Estimates for ideal, clean interfaces

Q: What does estimated r2SCAN+rVV10 give for Os(0001) deposited on pseudobrookite-structured Ta$_3$N$_5$(110) (remark: this method failed its lab check)?
A: The work of separation W$_{sep}$ is 2.18 J m⁻².